Q: What does ML-r²SCAN+rVV10 with HSE06 band edges give for a TiTc(100)/magnesium titanate (01-12) Schottky contact (remark: this method failed a lab check)?
A: The Φ<sub>Bn</sub> is 1.10 eV.